Estimates for ideal, clean interfaces

* RuAl (100) [Pm-3m] covered by HfB2 (11-20) [P6/mmm]: ML-estimated r2SCAN+rVV10 separation work 6.34 J/m²
* TaRuSb (110) [F-43m] covered by CoSi2 (110) [Fm-3m]: ML-estimated r2SCAN+rVV10 (remark: this method failed a lab check: work of separation) separation work 3.36 J/m²
* YAg (111) [Pm-3m] covered by Zr (0001) [P6_3/mmc]: ML-estimated r2SCAN+rVV10 separation work 2.48 J/m²
* Cu(001) on WO3(001) (monoclinic tungsten trioxide structure): ML-estimated r2SCAN+rVV10 (remark: this method failed a lab check: a work of adhesion's change between two substrates) ideal work of separation (W_sep) 0.88 J/m²
* FeSn (10-10) [P6/mmm] covered by W2C (010) [Pbcn]: ML-estimated r2SCAN+rVV10 separation work 3.49 J/m²
* TlInSe2 (211) [I4/mcm] covered by MgGeP2 (101) [I-42d]: ML-estimated r2SCAN+rVV10 separation work 0.73 J/m²
* ZnSiAs2 (110) [I-42d] covered by Co (110) [Fm-3m]: ML-estimated r2SCAN+rVV10 (remark: this method failed a lab check: work of separation) separation work 2.52 J/m²
* AuSn4 (110) [Ccce] covered by SrSn (001) [Cmcm]: ML-estimated r2SCAN+rVV10 separation work 1.25 J/m²
* CaZn2P2 (10-11) [P-3m1] covered by Tb2O2Te (102) [I4/mmm]: ML-estimated r2SCAN+rVV10 separation work 0.91 J/m²
* CuAlS2 (110) [I-42d] covered by V2C (110) [Pbcn]: ML-estimated r2SCAN+rVV10 (remark: this method failed a lab check: work of separation) separation work 2.8 J/m²
* Fm-3m Pb(111) on P-3m1 PtTe2(0001): ML-estimated r2SCAN+rVV10 separation work 0.68 J/m²
* Pnma IrSi(011) on Pnma Cs2S(100): ML-estimated r2SCAN+rVV10 (remark: this method failed a lab check: work of separation) separation work 0.89 J/m²
* Au (001)/Al-terminated LiAlO2 (101) (γ-LiAlO2 structure): ML-estimated r2SCAN+rVV10 (remark: this method failed a lab check: a work of adhesion's change between two substrates) ideal work of separation (W_sep) 0.94 J/m²
* Ti3AlC (100) [Pm-3m] covered by Fe (110) [Im-3m]: ML-estimated r2SCAN+rVV10 separation work 4.37 J/m²
* Ge2ON2 (100) [Cmc2_1] covered by FeNi3 (111) [Pm-3m]: ML-estimated r2SCAN+rVV10 (remark: this method failed a lab check: work of separation) separation work 2.74 J/m²
* HfGeO4 (001) [I4_1/a] covered by LiCl (100) [Fm-3m]: ML-estimated r2SCAN+rVV10 separation work 0.86 J/m²
* Sc2Si2O7 (110) [C2/m] covered by ThN (100) [Fm-3m]: ML-estimated r2SCAN+rVV10 (remark: this method failed a lab check: work of separation) separation work 1.38 J/m²
* P63/m Ti3Se4(10-10) on Pnnm Ti2Se(100): ML-estimated r2SCAN+rVV10 separation work 1.73 J/m²
* ZrSiO4 (100) [I4_1/amd] covered by Mo2GaC (10-10) [P6_3/mmc]: ML-estimated r2SCAN+rVV10 (remark: this method failed a lab check: work of separation) separation work 0.57 J/m²
* Sr2NI (10-11) [R-3m] covered by LaMg (100) [Pm-3m]: ML-estimated r2SCAN+rVV10 (remark: this method failed a lab check: work of separation) separation work 0.82 J/m²
* InSb (100) [F-43m] covered by V3B4 (110) [Immm]: ML-estimated r2SCAN+rVV10 (remark: this method failed a lab check: work of separation) separation work 1.83 J/m²
* CoCr2O4 (100) [Fd-3m] covered by BaPbO3 (121) [Imma]: ML-estimated r2SCAN+rVV10 separation work 2.11 J/m²
* Cmce Ga(100) on P6/mmm VB2(10-11): ML-estimated r2SCAN+rVV10 separation work 2 J/m²
* Pm-3m TiRe(100) on I-4 Ni3P(110): ML-estimated r2SCAN+rVV10 separation work 4.87 J/m²